Estimates from a network trained on simulations for possibly hypothetical materials (not simulated directly)

| Formula | Symmetry | Method | L* |
|---|---|---|---|
| Ti2Ru3Si4 | C2/c | ML-r2SCAN meta-GGA | 76.2 |